Formula & Theory & Schottky barrier Φ$_{n}$ [eV] \\
\hline
Bi(0001)/SrO(001) interface & ML-r2SCAN+rVV10 with HSE06 band edges & 3.16 \\
Ag(111) on Sc2O3(110) (bixbyite structure) & ML-r2SCAN+rVV10 with HSE06 band edges & 2.60 \\
Zn(0001)/Y$_{2}$SiO$_{5}$(001) interface & ML-r2SCAN+rVV10 with HSE06 band edges & 3.01 \\
Cu(001)/SrO(001) interface & ML-r2SCAN+rVV10 with HSE06 band edges & 2.20 \\
Cu(001)/BeO(11$\bar{2}$0) interface & ML-r2SCAN+rVV10 with HSE06 band edges & 4.98 \\
Fe(110)/YF$_{3}$(010) interface & ML-r2SCAN+rVV10 with HSE06 band edges & 3.59 \\
K(110)/corundum-structured In$_{2}$O$_{3}$(01$\bar{1}$2) interface & ML-r2SCAN+rVV10 with HSE06 band edges & -0.62 \\
Fe(110)/Bi$_{2}$O$_{3}$($\bar{1}$01) interface & ML-r2SCAN+rVV10 with HSE06 band edges & 1.30 \\
CuAu(101)/layered boron nitride-structured BN(0001) interface & ML-r2SCAN+rVV10 with HSE06 band edges & 3.53 \\
TiN(001)/CaMoO$_{4}$(001) interface & ML-r2SCAN+rVV10 with HSE06 band edges & 0.34 \\
Cr(110)/MgO(001) interface & ML-r2SCAN+rVV10 with HSE06 band edges & 2.91 \\
Sr(111)/B$_{2}$O$_{3}$(01$\bar{1}$1) interface & ML-r2SCAN+rVV10 with HSE06 band edges & 1.80 \\
RuAl(110)/TeO$_{2}$(101) interface & ML-r2SCAN+rVV10 with HSE06 band edges & 1.75 \\
W(110)/SrO-terminated SrTiO$_{3}$(001) interface & ML-r2SCAN+rVV10 with HSE06 band edges & 0.05 \\
Nb(110)/Ti-terminated PbTiO$_{3}$(100) interface & ML-r2SCAN+rVV10 with HSE06 band edges & 0.31 \\
CuPd(110) on LiTaO3(11−20) (lithium niobate structure) & ML-r2SCAN+rVV10 with HSE06 band edges & 1.70 \\
Cu(001)/anatase-structured TiO$_{2}$(101) interface & ML-r2SCAN+rVV10 with HSE06 band edges & 0.13 \\
Pb(001)/anatase-structured TiO$_{2}$(101) interface & ML-r2SCAN+rVV10 with HSE06 band edges & 0.18 \\
TiN(001)/tetragonal zirconia-structured HfO$_{2}$(101) interface & ML-r2SCAN+rVV10 with HSE06 band edges & 1.64 \\
Cu(001)/ScN(001) interface & ML-r2SCAN+rVV10 with HSE06 band edges & -0.18 \\
Sn(100) on LiYF4(101) (scheelite structure) & ML-r2SCAN+rVV10 with HSE06 band edges & 4.06 \\
CuPd(110)/BaO-terminated BaTiO$_{3}$(001) interface & ML-r2SCAN+rVV10 with HSE06 band edges & 1.97 \\
Pt(001) on Sr2TiO4(001) (K2NiF4 structure) & ML-r2SCAN+rVV10 with HSE06 band edges & 1.01 \\
Ru(0001)/BaSO$_{4}$(001) interface & ML-r2SCAN+rVV10 with HSE06 band edges & 3.98 \\